Estimates, from a fitted model

Columns: ML-estimated elastic constant C12 [GPa]; ML-estimated highest phonon frequency [THz]; ML-estimated atomic volume [Å³]
YAlPd2: 93, 7.57, 18.13
Mn2.77Sn1.23: 47.8, 7.08, 16.31
KAlSe2 (I4/mcm): 14.5, 12.0, 27.5